A fitted model's guesses for possibly hypothetical materials.

* V4Ga5Ge (P4/m): ML-r2SCAN ω$_p$ 2.54 eV
* Mg2Ir2Zn3 (C2/m): ML-r2SCAN ω$_p$ 4.83 eV
* Sr$_2$NiZn$_7$ intermetallic (P$\bar{4}$m2): ML-r2SCAN ω$_p$ 5.15 eV
* ScAgIr (Pnma): ML-r2SCAN ω$_p$ 3.76 eV
* ZnSc$_2$Pt intermetallic (Cmcm): ML-r2SCAN ω$_p$ 3.35 eV
* ordered Al0.5In0.5GaAu (C2221): ML-r2SCAN ω$_p$ 6.26 eV
* B1 GdAs: ML-r2SCAN+rVV10 ω$_p$ 1.58 eV
* manganese ruthenium arsenide (MnRuAs$_4$) (P2/m): ML-r2SCAN r2SCAN plasma frequency 1.82 eV